Estimated by a model fitted to DFT

[estimated HSE06] bulk 2H-WSe2, 1NN complex of one Ca atom in place of a host W atom with interstitial Fe: binding energy in the neutral charge state = 2.71 eV
[surrogate HSE06] hafnon, HfSiO4, As substituting for O and Mg at a site normally held by Si on neighbouring sites (remark: shallow levels aren't counted): transition level above valence band (-2/-3) = 4.44 eV
[ML-predicted HSE06] alpha-quartz SiO2, Zn at a site normally held by Si immediately neighbouring the Sb_Si substitutional defect (remark: shallow levels aren't counted): charge transition level (0/-1) below the conduction band minimum = 5.83 eV
[ML-estimated r2SCAN] monoclinic ZrO2, C on O moving with a neighbouring V_O in charge state -2: long-range migration barrier = 2.98 eV
[estimated HSE06] zinc-blende GaAs in F-43m, Cd replacing a Ga atom next to Zn substituting for Ga: pair binding energy at total charge -2 = -0.3 eV
[ML-HSE06] zircon, ZrSiO4, Be_Si substitution paired with interstitial Cu: binding energy (positive if they attract) (between neutral defects) = 7.81 eV
[surrogate HSE06] bixbyite In2O3, As on In's site next to Cl on O's site: stabilization energy of the pair in As_In(0) + Cl_O(+1) → As_In–Cl_O(+1) = 0.52 eV
[ML-estimated HSE06] silicon, C_i-Cl_i complex (remark: shallow levels aren't counted): transition level above valence band (+1/0) = 0.46 eV
[ML-predicted HSE06] wurtzite AlN, complex of B in place of one Al atom and W on the Al site (remark: shallow levels aren't counted): transition level above valence band (-1/-2) = 5.35 eV
[surrogate HSE06] diamond, Si_C-C_i complex: binding energy (positive if they attract) (Si_C(0) + C_i(0) → Si_C–C_i(0)) = 1.21 eV
[ML-predicted HSE06] HfO2 in Pca21, scandium at a hafnium site beside lutetium at a hafnium site (remark: shallow levels aren't counted): transition level for +2/+1 relative to the VBM = 0.41 eV
[ML-predicted HSE06] rhombohedral LaAlO3, zinc replacing an aluminum atom next to a chromium atom at an interstitial site: energy released by the reaction Zn_Al(0) + Cr_i(+3) → Zn_Al–Cr_i(+3) = 1.04 eV
[ML-estimated HSE06] zinc-blende AlAs in F-43m, Ba on Al's site next to Li on Al's site (remark: shallow levels aren't counted): transition level below conduction band (0/-1) = 1.53 eV
[estimated HSE06] wurtzite ZnO, 1NN complex of a single N interstitial with the As-on-O substitution: defect-pair binding energy for As_O(+2) + N_i(+2) → As_O–N_i(+4) = 1.5 eV
[ML-estimated HSE06] 2H-MoS2 in P63/mmc, nearest-neighbor pair of a Be_Mo substitution and Al on the Mo site (remark: shallow levels aren't counted): transition level above valence band (-2/-3) = 1.1 eV
[surrogate HSE06] alpha-quartz GeO2 in P3121, nearest-neighbor pair of a Ni atom at an interstitial site and a Mn_Ge substitution: fixed-charge binding energy (q = 0) = 0.62 eV
[surrogate HSE06] InGaZnO4 in P2/m, Na on the Ga site paired with Ta replacing an In atom, an ordered alloy: binding energy (positive if they attract) (Na_Ga(-2) + Ta_In(+2) → Na_Ga–Ta_In(0)) = 1.38 eV
[ML-HSE06] cuprite Cu2O, substitutional Na on the Cu sublattice paired with Nb substituting for Cu (remark: shallow levels aren't counted): thermodynamic charge transition level (+2/+1) from the valence band = 1.15 eV
[ML-HSE06] periclase (MgO), nearest-neighbor pair of Y at a Mg site and Nb at a Mg site (remark: shallow levels aren't counted): E(+2/+1) − E_VBM = 4.86 eV
[ML-predicted HSE06] GaN in P63mc, Pd migration by the interstitial mechanism, wurtzite, charge +1: migration enthalpy = 0.68 eV
[estimated HSE06] SiGe, ordered as zinc blende (the real alloy is random), I-on-Ge substitution directly beside one B atom in place of a host Si atom: neutral-state association energy = 1.83 eV
[ML-predicted r2SCAN] BAs in F-43m, Re migration by the vacancy mechanism, zinc-blende, on B's site, paired with a vacancy of B, charge 0: kinetic barrier to long-range diffusion = 3.5 eV
[ML-predicted HSE06] 3C-SiC in F-43m, substitutional Sb on the Si site paired with N on the C sublattice at nearest-neighbour distance: binding energy in the neutral charge state = 0.34 eV
[ML-HSE06] fluorite CaF2, carbon at a fluorine site next to phosphorus substituting for fluorine (remark: shallow levels aren't counted): CBM-referenced depth of ε(+1/0) = 4.05 eV